Calculated results with some random noise added

* baddeleyite-type HfO2, C on O's site next to Nb on Hf's site: approximate HSE06 binding energy (positive if they attract) (C_O(+2) + Nb_Hf(+1) → C_O–Nb_Hf(+3)) 0.39 eV
* 4H-SiC in P63mc, Al on Si's site next to a vacancy of Si: approximate HSE06 (remark: Al_Si–v_Si can rearrange into a lower defect; v_Si can rearrange into a lower defect) energy released by the reaction Al_Si(-1) + v_Si(-2) → Al_Si–v_Si(-3) -0.71 eV
* wurtzite ZnO, one Ga atom in place of a host Zn atom directly beside Mg occupying one Zn site: approximate HSE06 binding energy of the pair in charge state +1 -0.06 eV
* monoclinic ZrO2 in P21/c, complex of a H_i interstitial and an extra, interstitial O atom: approximate HSE06 binding energy associated with H_i(-1) + O_i(-2) → H_i–O_i(-3) -0.06 eV